Wherever a method is named below, the value is a machine-learned estimate of what it would give, not a calculation or measurement. Some random noise has been added.

Method: ML-HSE06; property: neutral-pair binding energy; structure: P substituting for Se adjacent to substitutional Si on the Se site in bulk 2H-WSe2; value: about 0.0 eV.
ML-r2SCAN | an interface between Hf5Si3 and SiGe(110) containing Zn occupying one Si site (remark: an idealized interface) | segregation energy (best interface site versus semiconductor bulk, negative values favour pile-up) | -1.70 eV
The ML-HSE06 value of the neutral complex binding energy for the nearest-neighbour pair of the Ru-on-Si substitution and one Ca atom in place of a host Si atom in SiGe, ordered as zinc blende (the real alloy is random) is 0.39 eV.
ML-r2SCAN+rVV10 puts the work of separation (relaxed separated slabs minus the joined interface, per unit area, with the impurity on its preferred side) for Mo-ended Mo2B(001) (CuAl2 structure) covered first with Mg at 11.4 atoms per nm² and then with Mo(110) (remark: this method has passed no lab check, and failed one on pairs that react) at 3.3 J/m².
The ML-r2SCAN data give the segregation energy (negative when the best interface site is more stable than a site inside the semiconductor) for the amorphous Y0.6B0.4O1.5/Si(001) heterointerface hosting one Sn atom in place of a host Si atom (remark: an idealized interface; a learned potential made the glass) as -0.2 eV.
For the first-neighbour pair formed by the Pt_Si substitutional defect and one W atom in place of a host Ge atom in SiGe, ordered as zinc blende (the real alloy is random), we find the ML-HSE06 neutral-pair binding energy to be 1.2 eV.
Turning to the Cr_i defect immediately neighbouring O at an interstitial site in rock-salt MgO (remark: all defects neutral), the ML-HSE06 pairwise binding energy amounts to 6.22 eV.
For one Mo atom in an interstitial position and the Na_i defect side by side in GeO2 (P3121), the complex binding energy (sum of the two neutral formation energies minus that of the neutral pair) expected from ML-HSE06 is 0.60 eV.
